Estimated by a model fitted to DFT

estimated r²SCAN+rVV10 gives Fm-3m TaC(100) on Pbam Pb3O4(100) (remark: this method failed a lab check: work of separation) an interfacial work of separation of 2.33 J/m^2. estimated r²SCAN+rVV10 predicts that an orthorhombic Ti₆Ge₅(010)/hexagonal TaGe₂(101̄1) junction has an interfacial work of separation of 3.21 J/m^2. estimated r²SCAN+rVV10 predicts that a hexagonal Tm(101̄1)/cubic YbHg(110) junction has an interfacial work of separation of 2.18 J/m^2. estimated r²SCAN+rVV10 predicts that a trigonal Sc₂C(0001)/hexagonal Zr₂InN(0001) junction has an interfacial work of separation of 3.35 J/m^2. estimated r²SCAN+rVV10 predicts that a Ti(0001) coating on Y₂SiO₅(001) (remark: this method failed a lab check: a work of adhesion's change between two substrates) has an interfacial work of separation of 1.81 J/m^2. estimated r²SCAN+rVV10 predicts that Pm-3m BaSnO3(100) on P-42m AgIn5Se8(001) has an interfacial work of separation of 0.71 J/m^2. estimated r²SCAN+rVV10 predicts that a cubic YPd₃(100)/cubic ThSe(100) junction has an interfacial work of separation of 2.83 J/m^2. estimated r²SCAN+rVV10 gives an orthorhombic Ru₂Si(100)/orthorhombic Bi₂GeO₅(100) junction (remark: this method failed a lab check: work of separation) an interfacial work of separation of 2.67 J/m^2. estimated r²SCAN+rVV10 predicts that a Ru(0001) coating on BaO(110) (remark: this method failed a lab check: a work of adhesion's change between two substrates) has an interfacial work of separation of 1.25 J/m^2. estimated r²SCAN+rVV10 gives an orthorhombic Pd₃B(001)/orthorhombic Sr₂Nb₂O₇(010) junction (remark: this method failed a lab check: work of separation) an interfacial work of separation of 0.89 J/m^2. estimated r²SCAN+rVV10 gives a trigonal MgBe₂N₂(0001)/monoclinic ZrMo₂O₈(201̄) junction an interfacial work of separation of 0.76 J/m^2. estimated r²SCAN+rVV10 predicts that a Pd(111) coating on B-terminated VB₂(0001) (remark: this method has passed no lab check, and failed one on pairs that react) has an interfacial work of separation of 4.14 J/m^2. estimated r²SCAN+rVV10 predicts that Pm-3m YZn(100) on Pm-3m ScAl3(100) has an interfacial work of separation of 2.6 J/m^2. estimated r²SCAN+rVV10 gives a tetragonal Pd₄Se(110)/rhombohedral Sr₃V₂O₈(011̄2) junction (remark: this method failed a lab check: work of separation) an interfacial work of separation of 1.21 J/m^2. estimated r²SCAN+rVV10 predicts that a cubic Al(110)/cubic Fe₃Al(100) junction has an interfacial work of separation of 3.82 J/m^2. estimated r²SCAN+rVV10 predicts that I4/mmm ZrH2(101) on Fm-3m Fe3Si(100) has an interfacial work of separation of 3.1 J/m^2. estimated r²SCAN+rVV10 gives Fm-3m Ir(110) on Cmcm Zr3AlN(001) an interfacial work of separation of 5.51 J/m^2. estimated r²SCAN+rVV10 gives P63/mmc Ru2B3(10-12) on P63/mmc TaS2(0001) an interfacial work of separation of 1.6 J/m^2. estimated r²SCAN+rVV10 gives P4/mmm MnIr(110) on Pm-3m Cu3Au(111) an interfacial work of separation of 3.51 J/m^2. estimated r²SCAN+rVV10 predicts that a W(110) [Im3̄m]/orthorhombic Pd₃Te₂(110) junction has an interfacial work of separation of 3.75 J/m^2. estimated r²SCAN+rVV10 predicts that a cubic Mo(110)/cubic CoSi₂(110) junction has an interfacial work of separation of 4.78 J/m^2. estimated r²SCAN+rVV10 gives a cubic Mg₃NF₃(100)/cubic UO₃(100) junction an interfacial work of separation of 0.74 J/m^2. estimated r²SCAN+rVV10 gives a Cd(0001) coating on ZnTiO₃(0001) (remark: this method failed a lab check: a work of adhesion's change between two substrates) an interfacial work of separation of 0.8 J/m^2. estimated r²SCAN+rVV10 predicts that an orthorhombic CaSO₄(001)/hexagonal AlN(101̄0) junction has an interfacial work of separation of 0.78 J/m^2. estimated r²SCAN+rVV10 gives a tetragonal VNi₃(001)/orthorhombic GeS(100) junction (remark: this method failed a lab check: work of separation) an interfacial work of separation of 2.51 J/m^2. estimated r²SCAN+rVV10 gives a cubic YPt₃(100)/orthorhombic LaRh(010) junction an interfacial work of separation of 3.63 J/m^2. estimated r²SCAN+rVV10 predicts that F-43m TiNiSn(100) on Pnma Sb2S3(100) has an interfacial work of separation of 1.46 J/m^2. estimated r²SCAN+rVV10 predicts that a tetragonal LaOF(101)/orthorhombic Ag₂O₃(110) junction has an interfacial work of separation of 1.67 J/m^2. estimated r²SCAN+rVV10 predicts that a cubic Pb(111)/orthorhombic Ni₂Si(001) junction has an interfacial work of separation of 2.09 J/m^2. estimated r²SCAN+rVV10 gives a tetragonal ZrS(001)/monoclinic MgWO₄(110) junction (remark: this method failed a lab check: work of separation) an interfacial work of separation of 0.64 J/m^2. estimated r²SCAN+rVV10 gives a La(111) coating on Nb₂O₅(110) (remark: this method failed a lab check: a work of adhesion's change between two substrates) an interfacial work of separation of 2.88 J/m^2. estimated r²SCAN+rVV10 predicts that an orthorhombic V₃B₄(110)/cubic NaI(100) junction (remark: this method failed a lab check: work of separation) has an interfacial work of separation of 0.51 J/m^2.